Source of all values: a machine-learned model estimating the named method's output, not calculations or measurements. Some random noise has been added.

With exchange and correlation described by estimated HSE06, the binding energy E_b for neutral pair from neutral constituents (positive if bound) for a Hf(Si)-N(Si) pair in silicon-I is 2.37 eV.
If estimated r2SCAN is used for the Se_Ge substitutional defect at the Lu2O3/Ge (100) interface (remark: an idealized interface; a learned potential made the glass), the resulting best-site segregation energy (interface minus semiconductor interior) is about -1.24 eV.
The estimated HSE06 functional places the binding energy E_b (neutral defects, energy cost of separating the pair) for Bi on Ge's site next to Co on Ge's site in diamond-cubic Ge (Fd-3m) at about 1.8 eV.
The estimated r²SCAN+rVV10 value of the relaxed work of separation (impurity left on the energetically preferred surface) for Sc (0001) on bixbyite-structured In2O3 (110) with 12.4 oxygen atoms per square nanometre between them (remark: this method failed a lab check: a work of adhesion's change between two substrates) is 5.11 J/m².
